Surrogate-model predictions for possibly hypothetical materials (not first-principles results).

According to ML-HSE06 + spin-orbit coupling, the InxGa1−xAs (x = 0.5625)–In0.125Al0.625Ga0.25As0.625Sb0.375 heterointerface, coherently strained to (001)-oriented GaAs (remark: this method failed a lab check) has a VBO (In0.5625Ga0.4375As relative to In0.125Al0.625Ga0.25As0.625Sb0.375) of -0.1 eV. At the ML-HSE06 + spin-orbit coupling level, the GaAs1−xPx (x = 0.375)–MgS1−xSex (x = 0.5) heterointerface, coherently strained to (001)-oriented InSb (remark: this method failed a lab check) shows a VBO (GaAs0.625P0.375 relative to MgS0.5Se0.5) of 1.8 eV. According to ML-HSE06 + spin-orbit coupling, the In0.3125Ga0.6875As0.1875P0.8125–ZnxMg1−xSe (x = 0.6875) heterointerface, coherently strained to (001)-oriented GaAs (remark: this method failed a lab check) has a VBO (In0.3125Ga0.6875As0.1875P0.8125 relative to Zn0.6875Mg0.3125Se) of 0.8 eV. At the ML-HSE06 + spin-orbit coupling level, the ZnS1−xTex (x = 0.5625)–InxAl1−xAs (x = 0.3125) heterointerface, coherently strained to (110)-oriented Ge (remark: this method failed a lab check) shows a VBO (ZnS0.4375Te0.5625 relative to In0.3125Al0.6875As) of -0.2 eV. According to ML-HSE06 + spin-orbit coupling, the InxGa1−xAs (x = 0.5625)–InAs1−xSbx (x = 0.4375) heterointerface, coherently strained to (001)-oriented AlP (remark: this method failed a lab check) has a VBO (In0.5625Ga0.4375As relative to InAs0.5625Sb0.4375) of -0.7 eV. According to ML-HSE06 + spin-orbit coupling, the MgS0.4375Se0.5Te0.0625–Zn0.0625Cd0.625Mg0.3125S heterointerface, coherently strained to (001)-oriented Zn0.0625Cd0.9375S (remark: this method failed a lab check) has a VBO (MgS0.4375Se0.5Te0.0625 relative to Zn0.0625Cd0.625Mg0.3125S) of 0.3 eV. According to ML-HSE06 + spin-orbit coupling, the Si1−xGex (x = 0.3125)–Si1−xGex (x = 0.28125) heterointerface, coherently strained to (001)-oriented Si0.1875Ge0.8125 (remark: this method failed a lab check) has a VBO (Si0.6875Ge0.3125 relative to Si0.71875Ge0.28125) of 0.0 eV. According to ML-HSE06 + spin-orbit coupling, InAs0.5625P0.4375/In0.25Al0.75As0.625Sb0.375 on GaSb(110) (remark: this method failed a lab check) has a VBO (InAs0.5625P0.4375 relative to In0.25Al0.75As0.625Sb0.375) of -0.2 eV. At the ML-HSE06 + spin-orbit coupling level, the ZnS1−xSex (x = 0.9375)–MgS1−xTex (x = 0.25) heterointerface, coherently strained to (110)-oriented GaAs (remark: this method failed a lab check) shows a VBO (ZnS0.0625Se0.9375 relative to MgS0.75Te0.25) of 0.1 eV. At the ML-HSE06 + spin-orbit coupling level, the InxGa1−xAs (x = 0.5)–GaP heterointerface, coherently strained to (110)-oriented InP (remark: this method failed a lab check) shows a VBO (In0.5Ga0.5As relative to GaP) of 0.1 eV. At the ML-HSE06 + spin-orbit coupling level, the Si1−xGex (x = 0.25)–Si0.6875Ge0.21875Sn0.09375 heterointerface, coherently strained to (110)-oriented Si (remark: this method failed a lab check) shows a VBO (Si0.75Ge0.25 relative to Si0.6875Ge0.21875Sn0.09375) of -0.3 eV. At the ML-HSE06 + spin-orbit coupling level, Al0.625Ga0.375As0.5Sb0.5/In0.75Al0.25As on InP(001) (remark: this method failed a lab check) shows a VBO (Al0.625Ga0.375As0.5Sb0.5 relative to In0.75Al0.25As) of 0.2 eV. At the ML-HSE06 + spin-orbit coupling level, the InxGa1−xSb (x = 0.25)–AlAs1−xSbx (x = 0.875) heterointerface, coherently strained to (001)-oriented In0.25Al0.75Sb (remark: this method failed a lab check) shows a VBO (In0.25Ga0.75Sb relative to AlAs0.125Sb0.875) of 0.4 eV. At the ML-HSE06 + spin-orbit coupling level, the In0.8125Al0.125Ga0.0625As–AlAs1−xSbx (x = 0.75) heterointerface, coherently strained to (001)-oriented GaP0.0625Sb0.9375 (remark: this method failed a lab check) shows a VBO (In0.8125Al0.125Ga0.0625As relative to AlAs0.25Sb0.75) of -0.1 eV. At the ML-HSE06 + spin-orbit coupling level, the InAs1−xPx (x = 0.875)–GaSb heterointerface, coherently strained to (110)-oriented GaSb (remark: this method failed a lab check) shows a VBO (InAs0.125P0.875 relative to GaSb) of -0.8 eV. At the ML-HSE06 + spin-orbit coupling level, GaSb/In0.8125Ga0.1875As0.625P0.375 on AlSb(001) (remark: this method failed a lab check) shows a VBO (GaSb relative to In0.8125Ga0.1875As0.625P0.375) of 0.5 eV.